compound & symmetry & system & functional & remark & result \\
\hline
BaO(100) on top of ZnSe(110) & - & - & ML-r2SCAN+rVV10 with HSE06 band edges & - & barrier height for holes going from BaO to ZnSe 0.3 eV \\
CaSc2TiO6 & R3 & niobium atom occupying a titanium lattice site & ML-r2SCAN with HSE06 band edges & further charges may be stable & trap level Et − Ev (0/1+) 4.3 eV \\